formula & space group & case & method & defect formation enthalpy ΔH$_{f}$ [eV] \\
\hline
Ag2VO2(AsO4) & C2/m & neutral Ag vacancy, Ag-rich & ML-r2SCAN & 1.22 \\
In$_{2}$NV$_{4}$ & Fd$\bar{3}$m & Va$_{\mathrm{N}}^{×}$, μ_N at the N-rich limit & ML-r2SCAN & 3.44 \\
Ag$_{4}$Pd$_{4}$ScY$_{8}$ & P6/mmm & v$_{\mathrm{Pd}}^{×}$, μ_Pd at the Pd-rich limit & ML-r2SCAN & 2.17 \\
LaMoO$_{4}$ & Cmmm & v$_{\mathrm{O}}^{×}$, μ_O at the O-rich limit & ML-r²SCAN+U & 4.53 \\
CaLaO$_{3}$ & Pm$\bar{3}$m & v$_{\mathrm{Ca}}^{×}$, μ_Ca at the Ca-rich limit & ML-r2SCAN & 6.73 \\
LuMn$_{2}$O$_{4}$ & P$\bar{1}$ & v$_{\mathrm{O}}^{×}$, μ_O at the O-rich limit & ML-r2SCAN & 4.35 \\
Bi$_{4}$S$_{7}$Sn & P$\bar{3}$m1 & v$_{\mathrm{S}}^{×}$, μ_S at the S-rich limit & ML-r²SCAN+rVV10 & 1.66 \\
Ni$_{7}$Pt & Fm$\bar{3}$m & v$_{\mathrm{Ni}}^{×}$, μ_Ni at the Ni-rich limit & ML-r2SCAN & 1.29 \\
GePt$_{2}$ & I4/mmm & v$_{\mathrm{Pt}}^{×}$, μ_Pt at the Pt-rich limit & ML-r2SCAN & 1.05 \\
OsPdPt$_{6}$ & P4/mmm & v$_{\mathrm{Pd}}^{×}$, μ_Pd at the Pd-rich limit & ML-r2SCAN & 0.72 \\
Na$_{5}$S$_{12}$Sr$_{3}$ & Ia$\bar{3}$d & v$_{\mathrm{S}}^{×}$, μ_S at the S-rich limit & ML-r²SCAN+rVV10 & -0.14 \\
As$_{2}$Co$_{4}$Ge$_{2}$S$_{17}$ & I$\bar{4}$2m & v$_{\mathrm{S}}^{×}$, μ_S at the S-rich limit & ML-r2SCAN & 0.61 \\
P$_{4}$SiTl$_{2}$Zn & I$\bar{4}$2m & v$_{\mathrm{Si}}^{×}$, μ_Si at the Si-rich limit & ML-r²SCAN+rVV10 & 2.10 \\
FeAl3 & Cm & neutral Al vacancy, Al-rich & ML-r2SCAN & 1.76 \\
Hf2ZnSc & Cmcm & neutral Zn vacancy, Zn-rich & ML-r2SCAN & 2.17 \\
ZnIn2SnO6 & Ibca & neutral Sn vacancy, Sn-rich & ML-r2SCAN & 10.08 \\